According to ML-r²SCAN, RbSrNbVO6 (Fddd) has an incompressibility of 179 GPa. According to ML-r2SCAN with HSE06 band edges, Ti on Al's site in Al2Ge2O7 (C2/c) (in the growth that favours it most) (remark: further charges may be stable) has a formation energy for EF in the middle of the band gap of 0.07 eV. At the ML-r²SCAN level, Ge8 Sr1 (No. 139) shows a ΔHf of 0.00 eV per atom. At the ML-r²SCAN level, amorphous Al63Si37 oxynitride with 27% N (remark: a learned potential made the glass) shows a ΔE_form of -2.47 eV per atom. According to ML-r²SCAN, Ba1 S2 Sr3 Te2 (No. 2) has a lattice contribution to the thermal conductivity at 300 K (directional average, single isotope per element, r2SCAN + BTE) of 3.12 W/m·K. At the ML-r2SCAN with HSE06's shift level, amorphous scandium-tin-tellurium-selenium (15 at.% Sc, 9 at.% Sn, 44 at.% Te and 32 at.% Se) (remark: a learned potential made the glass; this method failed a lab check) shows a predicted Eg (Tauc) of 0.83 eV. According to ML-HSE, Cl3 Na1 Se1 Ti1 (No. 147) has a predicted band gap of 1.94 eV. At the ML-r2SCAN with HSE06 band edges level, the GaAs(100)–Ni3Si interface (remark: this method failed a lab check) shows an electron injection barrier of 0.68 eV. According to ML-r²SCAN, Cu9 Ga2 Sc1 (No. 166) has a predicted band gap of 0.00 eV. According to ML-r2SCAN+rVV10, C19H17NS (No. 2) has a CBM effective mass of 5.7 m_0. According to ML-GGA-PBEsol, Au1 Ba2 Ge1 Si2 (No. 69) has a room-temperature resistivity of 95 uOhm cm. According to ML-r²SCAN, K4 O5 Ti1 (No. 79) has a CBM effective mass of 4.1 m_0.